The following values are all machine-learning estimates of the named functional's results, rather than calculations or measurements. Some random noise has been added.

Based on surrogate HSE06 hybrid DFT, the binding energy Eb for neutral defects (> 0 is attractive) for Bi_Si–Bi_Si in zincblende Si₀.₅Ge₀.₅ (an ordered alloy) is estimated at 0.4 eV.
The surrogate HSE06 hybrid DFT functional places the cluster binding energy (isolated neutral vacancy and dopants minus the neutral cluster) for the vacancy-centred Bi2Ga2V cluster in diamond-cubic germanium at 4.70 eV.
Surrogate HSE06 hybrid DFT binding energy (neutral pair from neutral constituents, energy cost of separating the pair) for the As-Ba pair (AsSi–BaSi) in zinc-blende Si₀.₅Ge₀.₅ (F4̄3m, cubic, an ordered alloy): about 1.5 eV.
The surrogate HSE06 hybrid DFT value of the total binding energy (energy released on assembling the neutral cluster from isolated neutral defects) for the P2S2V cluster in diamond-cubic Ge is 7.40 eV.
With surrogate HSE06 hybrid DFT, the Eb for neutral defects (positive means attraction) for Se on Ge's site next to interstitial Cu in diamond-cubic Ge (Fd-3m) is about 0.7 eV.
For interstitial sodium neighboring interstitial aluminum in zinc blende Si0.5Ge0.5 (an ordered alloy), we find the surrogate HSE06 hybrid DFT binding energy of the complex (neutral pair from neutral constituents, energy cost of separating the pair) to be 0.87 eV.
The surrogate HSE06 hybrid DFT value of the association energy (neutral pair from neutral constituents, > 0 is attractive) for B on Si's site next to C on Ge's site in zinc-blende SiGe (F-43m, an ordered alloy) is -0.5 eV.
The surrogate HSE06 hybrid DFT data give the interstitial trapping energy for the complex formed when interstitial Pt joins the vacancy-dopant cluster As2V in diamond-cubic Ge (remark: all defects neutral) as about 3.3 eV.
Entry for an interstitial Al atom held at a vacancy whose nearest neighbours include four Sn in Si: surrogate HSE06 hybrid DFT trapping energy (energy released when the neutral cluster binds one more neutral interstitial) = about 2.1 eV.
The table lists the surrogate HSE06 hybrid DFT capture energy (drop in energy on adding one neutral interstitial to the neutral cluster) for interstitial Ru trapped by the dopant-decorated vacancy C4V in silicon as about 1.40 eV.
